Rough figures, taken from calculations and perturbed at random

The calcium-fluorine pair (Ca_Ga–F_i) in wurtzite gallium nitride (space group P6_3mc) was studied in approximate HSE06 (remark: Ca_Ga–F_i can rearrange into a lower defect; F_i can rearrange into a lower defect), where its binding energy (positive if they attract) (Ca_Ga(-1) + F_i(0) → Ca_Ga–F_i(-1)) equals 1.03 eV.
Within approximate HSE06, the scandium-vacancy pair (Sc_Hf–V_O) in monoclinic hafnium oxide (space group P2_1/c) is found to have a transition level above valence band (+1/0) of 4.18 eV.